Machine-learning estimates, not calculations

film of YPtSb(110) [F$\bar{4}$3m] on WSe$_{2}$(0001) [P6$_{3}$/mmc]; ML-estimated r2SCAN+rVV10; work of interfacial separation 0.55 J/m^2
film of SrHg(110) [Pm$\bar{3}$m] on Mo$_{3}$Al$_{2}$C(110) [P4$_{1}$32]; ML-estimated r2SCAN+rVV10; work of interfacial separation 2.14 J/m^2
film of TiAlN$_{2}$(001) [P4/mmm] [rock salt (100)] on ThNi$_{2}$(10$\bar{1}$0) [P6/mmm]; ML-estimated r2SCAN+rVV10; work of interfacial separation 3.3 J/m^2
film of Cr$_{3}$C(011) [Pnma] on BaBr$_{2}$(001) [Pnma]; ML-estimated r2SCAN+rVV10 (remark: this method failed a lab check: work of separation); work of interfacial separation 1.36 J/m^2
film of CsCl(110) [Pm$\bar{3}$m] on Sb$_{2}$Se$_{3}$(100) [Pnma]; ML-estimated r2SCAN+rVV10; work of interfacial separation 0.23 J/m^2
I4/mmm Gd2BiO2(101) on Fddd TiSi2(111); ML-estimated r2SCAN+rVV10; work of interfacial separation 1.2 J/m^2
film of TaTe$_{4}$(100) [P4/mcc] on ScPt$_{3}$(110) [Pm$\bar{3}$m]; ML-estimated r2SCAN+rVV10; work of interfacial separation 1.92 J/m^2
film of Ni$_{3}$Sn$_{4}$(20$\bar{1}$) [C2/m] on In(101) [I4/mmm]; ML-estimated r2SCAN+rVV10; work of interfacial separation 1.74 J/m^2
P21/c MoO2(10-1) on R-3 CaMgC2O6(10-11); ML-estimated r2SCAN+rVV10 (remark: this method failed a lab check: work of separation); work of interfacial separation 0.64 J/m^2
Pnma PtSi(100) on F-43m ZnSe(110); ML-estimated r2SCAN+rVV10 (remark: this method failed a lab check: work of separation); work of interfacial separation 0.85 J/m^2
Sr(111) bonded to YVO$_{4}$(100) (zircon structure); ML-estimated r2SCAN+rVV10 (remark: this method failed a lab check: a work of adhesion's change between two substrates); work of separation (WoS) 1.34 J/m^2
Nb(110) bonded to WSi-ended W$_{5}$Si$_{3}$(110) (W5Si3 structure); ML-estimated r2SCAN+rVV10 (remark: this method has passed no lab check, and failed one on pairs that react); work of separation (WoS) 4.77 J/m^2
film of TiAl$_{3}$(112) [I4/mmm] on CaAg(010) [Cmcm]; ML-estimated r2SCAN+rVV10; work of interfacial separation 1.55 J/m^2
film of ZnS(100) [F$\bar{4}$3m] on HfGeO$_{4}$(001) [I4$_{1}$/a]; ML-estimated r2SCAN+rVV10; work of interfacial separation 0.53 J/m^2
film of AlSb(110) [F$\bar{4}$3m] on Rb$_{3}$AuO(110) [Pm$\bar{3}$m]; ML-estimated r2SCAN+rVV10; work of interfacial separation 0.31 J/m^2
film of CdGeAs$_{2}$(101) [I$\bar{4}$2d] on GaSb(100) [F$\bar{4}$3m]; ML-estimated r2SCAN+rVV10; work of interfacial separation 0.81 J/m^2
I4/mcm Co2B(211) on Im-3m V(110); ML-estimated r2SCAN+rVV10; work of interfacial separation 5.8 J/m^2
CuPd(110) bonded to In$_{2}$O$_{3}$(11$\bar{2}$0) (corundum structure); ML-estimated r2SCAN+rVV10 (remark: this method failed a lab check: a work of adhesion's change between two substrates); work of separation (WoS) 1.51 J/m^2
Pnnm Ti2Se(010) on P-3m1 La2O3(0001); ML-estimated r2SCAN+rVV10 (remark: this method failed a lab check: work of separation); work of interfacial separation 1.91 J/m^2
P-31m Ta2N(0001) on P63/mmc Mg(0001); ML-estimated r2SCAN+rVV10; work of interfacial separation 3.11 J/m^2
film of Mo$_{3}$Te$_{4}$(01$\bar{1}$2) [R$\bar{3}$] on ZrO$_{2}$(100) [P4$_{2}$/nmc]; ML-estimated r2SCAN+rVV10 (remark: this method failed a lab check: work of separation); work of interfacial separation 0.45 J/m^2
Pnma ZrPtGe(100) on I41/a BaMoO4(112); ML-estimated r2SCAN+rVV10 (remark: this method failed a lab check: work of separation); work of interfacial separation 2.38 J/m^2
film of Zr$_{5}$Te$_{4}$(110) [I4/m] on SmRh(100) [Pm$\bar{3}$m]; ML-estimated r2SCAN+rVV10; work of interfacial separation 2.23 J/m^2
Fm-3m Th(100) on Pm-3m Pd3Sn(100); ML-estimated r2SCAN+rVV10; work of interfacial separation 3.89 J/m^2